{"formula": "AlH5C6OCl2", "sg": "P-1", "case": "(100) surface, from the bulk band edges", "xc": "ML-r2SCAN+rVV10", "valence band maximum below the vacuum level [eV]": 6.71}
{"formula": "Li6MoO6", "sg": "R-3", "xc": "ML-DFT-HSE06", "predicted band gap Eg [eV]": 4.06}
{"formula": "Au3MgPdZn", "sg": "Cmmm", "xc": "ML-DFT-r2SCAN", "ωp [eV]": 6.86}
{"formula": "β-Ga2O3/β-Al1.25In0.5Ga0.25O3 heterojunction (substrate: β-Al0.25Ga1.75O3(010))", "xc": "an ML model of a dielectric-dependent hybrid with spin–orbit coupling", "remark": "this method failed a lab check", "CBO (second layer − the first layer) [eV]": 0.37}
{"formula": "non-crystalline B0.41Si0.39P0.2O1.895", "xc": "ML-r2SCAN+rVV10", "remark": "a learned potential made the glass", "density ρ [g/cc]": 2.16}
{"formula": "BBaBiO6Zn2", "sg": "Cm", "xc": "ML-DFT-r2SCAN", "predicted band gap Eg [eV]": 3.03}
{"formula": "Bi2La6Ru (100) surface", "sg": "P21/c", "xc": "ML-DFT-r2SCAN", "workfunction [eV]": 2.64}
{"formula": "non-crystalline Y0.87P0.13O1.63", "xc": "ML-DFT-r2SCAN", "remark": "a learned potential made the glass", "zero-frequency dielectric constant": 16.5}
{"formula": "monolayer ZrS3 on Au(100)", "xc": "ML-r2SCAN+rVV10 with HSE06 band edges", "remark": "this method failed a lab check", "n-type Schottky barrier [eV]": 0.17}
{"formula": "Au4Rh4S3SeTe8", "sg": "P4mm", "xc": "ML-vdW-DF3-opt2", "predicted band gap Eg [eV]": 0.00}
{"formula": "CuLaS3Sr (041) surface", "sg": "Cmcm", "case": "from the bulk band edges", "xc": "ML-r2SCAN+rVV10", "valence band maximum below the vacuum level [eV]": 5.48}
{"formula": "AlNaSe4Ti (112) surface", "sg": "I-4", "xc": "ML-DFT-r2SCAN", "E_surf [J/m2]": 0.33}